Estimates only: a machine-learned model predicted what each named method would give, and no value below is a calculation or measurement. Some random noise has been added.

In this work, the relaxed work of separation (impurity left on the energetically preferred surface) for a film of Au(111) on Ta3N5(011) (pseudobrookite structure) with 12.5 atoms of F per square nanometre at the interface (remark: this method failed its lab check) at the ML-estimated r2SCAN+rVV10 level is 0.76 J/m².
If you need the interstitial trapping energy for a vacancy whose nearest neighbours include one Al in Ge (Fd-3m) with Cu at an interstitial site attached (remark: all defects neutral), ML-estimated HSE06 gives about 3.17 eV.
Using ML-estimated HSE06, we find that the defect-pair binding energy (all species neutral, positive for attraction) for a defect pair in SiGe with substitutional Br on the Si site next to a single Sb atom replacing Ge is 1.30 eV.
ML-estimated r2SCAN | an interstitial Na atom at the interface of SiGe(110) with an overlayer of Li (bcc) (remark: an idealized interface) | solute segregation energy (energy with the dopant at its preferred interface site less that with it in the semiconductor) | -1.1 eV
The film-substrate work of separation (including relaxation, with the impurity remaining on the surface where it is more stable) obtained with ML-estimated r2SCAN for NbSi2(11-21) (C40 structure) covered first with a sheet density of 7.8e14 B atoms per cm² and then with Au(111) (remark: not checked against measurements) is 1.8 J/m2.
For a system consisting of one Y atom in place of a host Ge atom with the Ru_Ge substitutional defect as its nearest neighbour in SiGe, ordered as zinc blende (the real alloy is random), the ML-estimated HSE06 pair stabilization energy (energy saved by combining two neutral defects into a neutral complex) is about 1.1 eV.
